{"compound": "Pnma BaCl2(001) on Cmcm CaSO4(100)", "method": "ML-r2SCAN+rVV10 with HSE06 band edges", "valence band offset of BaCl2 with respect to CaSO4 [eV]": 1.17}
{"compound": "Fddd Ag2SeO4(001) on I-42d MgGeAs2(001)", "method": "ML-r2SCAN+rVV10 with HSE06 band edges", "valence band offset of Ag2SeO4 with respect to MgGeAs2 [eV]": -1.37}
{"compound": "Zn2SiO4(21-31) [R-3] deposited on ZnO(11-20) [P6_3mc], coincidence cell 2", "method": "ML-r2SCAN+rVV10 with HSE06 band edges", "valence band offset of Zn2SiO4 with respect to ZnO [eV]": -0.76}
{"compound": "CaTe(100) [Fm-3m] deposited on Si(111) [Fd-3m], coincidence cell 3", "method": "ML-r2SCAN+rVV10 with HSE06 band edges", "valence band offset of CaTe with respect to Si [eV]": -1.06}
{"compound": "YN(100) [Fm-3m] deposited on Ca4As2O(001) [I4/mmm]", "method": "ML-r2SCAN+rVV10 with HSE06 band edges", "valence band offset of YN with respect to Ca4As2O [eV]": -0.45}
{"compound": "Ba2ZnN2(101) [I4/mmm] deposited on NaLuS2(10-14) [R-3m]", "method": "ML-r2SCAN+rVV10 with HSE06 band edges", "valence band offset of Ba2ZnN2 with respect to NaLuS2 [eV]": 0.78}
{"compound": "F-43m BAs(110) on P2/c ScNbS4(010)", "method": "ML-r2SCAN+rVV10 with HSE06 band edges", "valence band offset of BAs with respect to ScNbS4 [eV]": 0.84}
{"compound": "Pnma SnS(100) on Fm-3m SrO(100)", "method": "ML-r2SCAN+rVV10 with HSE06 band edges", "valence band offset of SnS with respect to SrO [eV]": 1.76}
{"compound": "BeO(10-10) [P6_3mc] deposited on Sb2Te3(0001) [R-3m]", "method": "ML-r2SCAN+rVV10 with HSE06 band edges", "valence band offset of BeO with respect to Sb2Te3 [eV]": -3.68}
{"compound": "Pm-3m CsPbBr3(100) on P63/mmc SrAgP(10-12)", "method": "ML-r2SCAN+rVV10 with HSE06 band edges", "valence band offset of CsPbBr3 with respect to SrAgP [eV]": -1.29}
{"compound": "ZnSiO3(110) [C2/c] deposited on AlF3(01-12) [R-3c]", "method": "ML-r2SCAN+rVV10 with HSE06 band edges", "valence band offset of ZnSiO3 with respect to AlF3 [eV]": 2.87}
{"compound": "F-43m GaSb(110) on Ibam SiSe2(010)", "method": "ML-r2SCAN+rVV10 with HSE06 band edges", "valence band offset of GaSb with respect to SiSe2 [eV]": 1.78}